Rough figures, taken from calculations and perturbed at random.

Within approximate DFT-r2SCAN, the interfacial interstitial energy relative to the main interface site for interstitial hydrogen at the interface of Si0.5Ge0.5 grown on (001)-oriented germanium (1.55×10¹⁴ per cm²) (remark: the alloy is an ordered stand-in) comes to 0.00 eV.
Next is Fe in place of Al, Ga or In at the interface of In0.5Al0.5As on In0.5Ga0.5As(001) (1.44×10¹⁴ per cm²), where approximate DFT-r2SCAN puts the energy on the Ga site in the eighth atomic layer of In0.5Ga0.5As relative to the main interface site at -0.03 eV.
The approximate DFT-r2SCAN prediction for the energy for As-site substitution in the In0.5Ga0.5As interior with respect to the main interfacial site of S in place of As or P at the interface of In0.5Ga0.5As on InP(001) (1.43×10¹⁴ per cm²) is 0.07 eV.
Next is Ga- or In-site Mn at the In0.5Ga0.5As-on-InP(001) interface (1.43×10¹⁴ per cm²), where approximate DFT-r2SCAN puts the energy change on moving the impurity from the main interface site to the In site in the 7th atomic layer of InP at about 0.1 eV.
